non-crystalline Ge30Sb9Se28Te33 | ML-r²SCAN+D3 (remark: a learned potential made the glass) | formation energy: 0.0 eV per atom
amorphous Si55Al40Y5 oxynitride with 33% N | ML-r2SCAN (remark: a learned potential made the glass) | formation energy: -2.3 eV per atom
non-crystalline Al0.48Si0.41Mg0.11O1.65 | ML-r2SCAN (remark: a learned potential made the glass) | formation energy: -3.0 eV per atom
non-crystalline As15Se42Si39Te4 | ML-r²SCAN+D3 (remark: a learned potential made the glass) | formation energy: -0.2 eV per atom